Surrogate-model predictions

At the ML-r2SCAN+rVV10 level, Rb2PtCl6(111) [Fm-3m]/InSe(0001) [P-6m2] shows a work per unit area to separate the interface into two free surfaces of 0.2 J m⁻².